Surrogate-model predictions

- orthorhombic NiFe2O4 (100) [spinel (110)]/tetragonal PbTiO3 (100) interface: ML-predicted r2SCAN+rVV10 work of separation 1.53 J/m²
- cubic YN (100)/cubic Co3O4 (100) interface: ML-predicted r2SCAN+rVV10 work of separation 2.67 J/m²